Values estimated by a neural network for materials that may not exist (not first-principles results)

| crystal | symmetry | system | functional | remark | E_CBM - E(0/−) [eV] |
|---|---|---|---|---|---|
| TlAlP₂ | #160 | C substitutional on P (CP) | ML-HSE | further charges may be stable | 1.51 |